Machine-learning estimates, not calculations

* wurtzite GaN, Y_Ga substitutional defect and substitutional Fe on the Ga site side by side: surrogate HSE06 fixed-charge binding energy for Fe_Ga(0) + Y_Ga(0) → Fe_Ga–Y_Ga(0) 0.07 eV